Estimated by a model fitted to DFT

## 4H-carborundum, complex formed by As substituting for Si and interstitial Be
surrogate hybrid DFT (HSE06) results
binding energy (positive if they attract) (As_Si(+1) + Be_i(+2) → As_Si–Be_i(+3)): -1.09 eV

## ferroelectric orthorhombic hafnium dioxide, complex formed by S substituting for O and interstitial H
ML-estimated hybrid DFT (HSE06) results
remark: shallow levels aren't counted
transition level below conduction band (+7/+5): 5.3 eV